Machine-learning estimates, not calculations

With surrogate r2SCAN+rVV10, we obtain for a Sr (0001)/LaRhO3 (110) junction (remark: this method failed a lab check: work of separation) a work of separation of 3.11 J/m².
Calculations on a Ti6Ge5 (010)/Nd (0001) junction with surrogate r2SCAN+rVV10 yield a work of separation of 2.58 J/m².
With surrogate r2SCAN+rVV10, we obtain for a Sb (0001) coating on AlN (10−10) (remark: this method failed its lab check) a work of separation of 0.7 J/m².
With surrogate r2SCAN+rVV10, we obtain for Pm-3m HfRu(100) on Cmcm ScGe(111) a work of separation of 3.72 J/m².
With surrogate r2SCAN+rVV10, we obtain for Pm-3n Nb3Ge(100) on Fd-3m LaNi2(100) a work of separation of 3.87 J/m².
Calculations on a NbAs (001)/La2Sn2O7 (100) junction with surrogate r2SCAN+rVV10 (remark: this method failed a lab check: work of separation) yield a work of separation of 3.25 J/m².
With surrogate r2SCAN+rVV10, we obtain for a V (100)/TaS3 (10-2) junction a work of separation of 3.41 J/m².
With surrogate r2SCAN+rVV10, we obtain for a CoAl (100)/LaSeF (10-12) junction (remark: this method failed a lab check: work of separation) a work of separation of 2.36 J/m².
Calculations on a Pt (111)/LuPd (110) junction with surrogate r2SCAN+rVV10 yield a work of separation of 4.4 J/m².
Calculations on a Pb (001) coating on N-terminated Ti3AlN (111) with surrogate r2SCAN+rVV10 (remark: this method has passed no lab check, and failed one on pairs that react) yield a work of separation of 1.18 J/m².
Calculations on Im-3m Mo(100) on Cmcm BaPd(010) with surrogate r2SCAN+rVV10 yield a work of separation of 2.15 J/m².
With surrogate r2SCAN+rVV10, we obtain for a Ti3AlC (100)/Ti3AlN (111) junction a work of separation of 3.71 J/m².
Calculations on a CuAl2 (110)/Zr (10-10) junction with surrogate r2SCAN+rVV10 yield a work of separation of 3.29 J/m².
Calculations on a WB (001)/triclinic HfZrO4 (110) [baddeleyite (110)] junction with surrogate r2SCAN+rVV10 (remark: this method failed a lab check: work of separation) yield a work of separation of 1.45 J/m².
Calculations on a TiSi (110)/Ca2Sn (100) junction with surrogate r2SCAN+rVV10 (remark: this method failed a lab check: work of separation) yield a work of separation of 1.47 J/m².
With surrogate r2SCAN+rVV10, we obtain for a Co2B (110)/GeAsSe (001) junction (remark: this method failed a lab check: work of separation) a work of separation of 1.85 J/m².
With surrogate r2SCAN+rVV10, we obtain for P-3m1 HfTe2(0001) on Fd-3m YNi2(111) a work of separation of 1.71 J/m².
With surrogate r2SCAN+rVV10, we obtain for R3m NiS(10-11) on Fd-3m LiZn(111) a work of separation of 1.82 J/m².
With surrogate r2SCAN+rVV10, we obtain for a NbIr (101)/BeO (11-20) junction (remark: this method failed a lab check: work of separation) a work of separation of 1.02 J/m².
Calculations on Co(0001) on SrF2(111) (fluorite structure) with surrogate r2SCAN+rVV10 (remark: this method failed a lab check: a work of adhesion's change between two substrates) yield a work of separation of 0.47 J/m².
Calculations on a Ta3S2 (010)/AuSn (10-10) junction with surrogate r2SCAN+rVV10 yield a work of separation of 0.49 J/m².
Calculations on an In (101)/HfRu (111) junction with surrogate r2SCAN+rVV10 yield a work of separation of 3.39 J/m².
Calculations on a KGa3 (112)/tetragonal BaTiO3 (100) junction with surrogate r2SCAN+rVV10 yield a work of separation of 0.97 J/m².
With surrogate r2SCAN+rVV10, we obtain for P63/mcm Y5Ge3(10-10) on R-3m PtCoO2(01-12) a work of separation of 3.45 J/m².